{"formula": "orthorhombic C6 N9 Y1", "sg": "Cmcm", "case": "V(C)^{0}, C-rich", "xc": "ML-r²SCAN", "energy of formation [eV]": 0.93}
{"formula": "orthorhombic Gd2 Se5 U1", "sg": "Pnma", "case": "V(Se)^{0}, Se-rich", "xc": "ML-r²SCAN+rVV10", "energy of formation [eV]": 3.25}
{"formula": "BaSrAg2O4", "sg": "P4/mmm", "case": "neutral Ag vacancy, Ag-rich", "xc": "ML-r²SCAN", "energy of formation [eV]": 1.05}
{"formula": "tetragonal Cr1 Ge1 Mn2 N1", "sg": "I4/mcm", "case": "V(Ge)^{0}, Ge-rich", "xc": "ML-r²SCAN", "energy of formation [eV]": 1.31}
{"formula": "Sr2CoWO6", "sg": "Cmm2", "case": "neutral O vacancy, O-rich", "xc": "ML-r²SCAN+U", "energy of formation [eV]": 5.47}
{"formula": "cubic Ba1 Ge1 O6 Sr1 Ti1", "sg": "F-43m", "case": "V(O)^{0}, O-rich", "xc": "ML-r²SCAN", "energy of formation [eV]": 5.10}
{"formula": "monoclinic ordered MoSe0.25S1.75", "sg": "Pm", "case": "V(S)^{0}, S-rich", "xc": "ML-r²SCAN+D4", "energy of formation [eV]": 2.92}
{"formula": "triclinic Cd1 Ga1 Li1 Se3", "sg": "P-1", "case": "V(Li)^{0}, Li-rich", "xc": "ML-r²SCAN+rVV10", "energy of formation [eV]": 3.25}
{"formula": "orthorhombic Mn1 O6 Pd1 Pt2", "sg": "Cmmm", "case": "V(Pt)^{0}, Pt-rich", "xc": "ML-r²SCAN", "energy of formation [eV]": 2.22}
{"formula": "trigonal Ge1 N1 Ti1 V1", "sg": "P-3m1", "case": "Vac(N)^{0}, N-rich", "xc": "ML-r²SCAN", "energy of formation [eV]": 3.33}
{"formula": "monoclinic Ba2 In3 Ni2", "sg": "C2/m", "case": "V(Ni)^{0}, Ni-rich", "xc": "ML-r²SCAN", "energy of formation [eV]": 0.35}
{"formula": "cubic In1 Pd1 Sn1", "sg": "F-43m", "case": "V(Sn)^{0}, Sn-rich", "xc": "ML-r²SCAN", "energy of formation [eV]": 1.53}
{"formula": "Ti3CrC", "sg": "P21/m", "case": "neutral C vacancy, C-rich", "xc": "ML-r²SCAN", "energy of formation [eV]": 2.42}
{"formula": "orthorhombic As1 In1 Nb2", "sg": "Cmcm", "case": "V(In)^{0}, In-rich", "xc": "ML-r²SCAN", "energy of formation [eV]": 1.72}
{"formula": "orthorhombic C4 Zn1 Zr6", "sg": "Cmcm", "case": "V(Zr)^{0}, Zr-rich", "xc": "ML-r²SCAN", "energy of formation [eV]": 4.56}
{"formula": "Ce3MnAl3Si2", "sg": "Pm", "case": "neutral Si vacancy, Si-rich", "xc": "ML-r²SCAN", "energy of formation [eV]": 2.16}
{"formula": "orthorhombic Br8 Cs5 I1 Te4 U2", "sg": "Immm", "case": "V(Te)^{0}, Te-rich", "xc": "ML-r²SCAN+rVV10", "energy of formation [eV]": 0.65}
{"formula": "tetragonal Mo2 O1 Sb2 Sr2 Ti2", "sg": "I4/mmm", "case": "V(Ti)^{0}, Ti-rich", "xc": "ML-r²SCAN", "energy of formation [eV]": 2.18}
{"formula": "orthorhombic Ba1 Mg1 O2", "sg": "Cmcm", "case": "V(O)^{0}, O-rich", "xc": "ML-r²SCAN", "energy of formation [eV]": 6.44}
{"formula": "Ta15C14", "sg": "Immm", "case": "neutral Ta vacancy, Ta-rich", "xc": "ML-r²SCAN", "energy of formation [eV]": 2.37}
{"formula": "Zr2N2Se", "sg": "P-3m1", "case": "neutral Se vacancy, Se-rich", "xc": "ML-r²SCAN", "energy of formation [eV]": 3.26}
{"formula": "tetragonal Cd1 F6 Na1 Tl1", "sg": "P4_2nm", "case": "V(F)^{0}, F-rich", "xc": "ML-r²SCAN", "energy of formation [eV]": 3.41}
{"formula": "rhombohedral Ba3 N8 V5", "sg": "R-3m", "case": "Vac(N)^{0}, N-rich", "xc": "ML-r²SCAN", "energy of formation [eV]": 2.42}
{"formula": "tetragonal Al12 Ga8 Ru5 Sc3", "sg": "P4/mmm", "case": "V(Sc)^{0}, Sc-rich", "xc": "ML-r²SCAN", "energy of formation [eV]": 2.28}
{"formula": "YPd2O4", "sg": "I41/a", "case": "neutral O vacancy, O-rich", "xc": "ML-r²SCAN", "energy of formation [eV]": 2.55}
{"formula": "orthorhombic Cu1 Pd1 S2", "sg": "Pmna", "case": "V(S)^{0}, S-rich", "xc": "ML-r²SCAN+rVV10", "energy of formation [eV]": 2.32}
{"formula": "Sr2SnC", "sg": "P63/mmc", "case": "neutral Sr vacancy, Sr-rich", "xc": "ML-r²SCAN", "energy of formation [eV]": 2.34}
{"formula": "orthorhombic B1 N1 O2 Sr2", "sg": "Cmc2_1", "case": "V(Sr)^{0}, Sr-rich", "xc": "ML-r²SCAN", "energy of formation [eV]": 6.43}
{"formula": "tetragonal As4 Cu1 Ga1 Sn2", "sg": "I-4", "case": "V(Cu)^{0}, Cu-rich", "xc": "ML-r²SCAN", "energy of formation [eV]": 0.67}
{"formula": "tetragonal Ce1 Cs1 Pr1 S6", "sg": "I4/mcm", "case": "V(Cs)^{0}, Cs-rich", "xc": "ML-r²SCAN+rVV10", "energy of formation [eV]": 4.05}
{"formula": "triclinic Be12 S7 Se1 Te4", "sg": "P-1", "case": "V(S)^{0}, S-rich", "xc": "ML-r²SCAN+rVV10", "energy of formation [eV]": 5.18}
{"formula": "tetragonal Ba1 Mg2 N2", "sg": "I4/mmm", "case": "V(Mg)^{0}, Mg-rich", "xc": "ML-r²SCAN", "energy of formation [eV]": 4.09}